Estimates, from a fitted model

For each compound: ML-estimated Debye temperature [kelvin]; ML-estimated incompressibility [GPa]; ML-estimated atomic volume [Å³/atom]; ML-estimated thermal conductivity [W m⁻¹ K⁻¹]; ML-estimated shear modulus G [GPa]
In0.2NiPb1.8 = 190 76 22 18.1 30.8
Zr5Ge2.7Ru0.3 = 340 124 19.5 10.0 76
CSe2 = 110 5.8 29 4.44 2.85
Yb2Dy2Cu2Ge3As7 = 260 77 20 5.1 38.8
SrAg2SnS4 = 200 40.4 24 0.63 15.8
Ni6Mo6S = 440 269 13.0 7.6 104
Mn0.2Fe0.8Pt = 310 207 14.0 49.0 88
LuSiAs (Cmcm, no. 63) = 320 93 19.9 12.6 56
Ca3BiP3 = 290 51 25 1.53 30.3
Nb0.52Zr0.48 = 190 122 20 17.5 23.6
Tb2Be2GeO7 = 550 170 11.1 4.22 83
YB = 430 91 17.4 30.0 57
YSb3 = 200 56 27 14.4 25.5
Dy4Sn3Rh2 (P2/m) = 240 89 23 7.7 41.5
Pd0.18Rh0.82 = 440 252 13.9 116 122
NaBIr = 300 102 15.5 11.3 48.2
ordered VAl0.5Ga0.5Ni2 = 310 176 12.2 10.6 52
KGeO2N5 = 350 30.8 15.0 2.97 19.4
KSrSb = 200 25.3 38 1.45 14.9
Sr2CdSb2 (P63/mmc) = 210 37.5 33 1.00 21.3
Mn2.66Co0.4Rh4.6B2 (P4/mbm) = 370 210 12.1 13.0 87
Ta0.02Ti0.98C0.97 = 920 245 10.6 43.1 194
Pr3Ga2Ni2N3 = 300 120 16.0 10.1 60
Ba3MgSiO6 = 350 91 15.5 1.50 43.5
Nb0.56Hf0.44 = 180 129 19.9 12.5 28.3
Co0.76Fe1.24CrGa = 420 172 12.1 5.6 72
La3Ir4Ge4 = 240 145 20 5.2 45.5
As3AlP2 = 340 54 20 4.29 36.7
Gd9HfNbNi7 = 200 66 22 8.0 26.9
NiI = 160 29.2 24 13.2 13.5
Ba8Ge30B16 = 330 76 18.4 10.3 44.7
PN = 530 59 13.0 48.0 59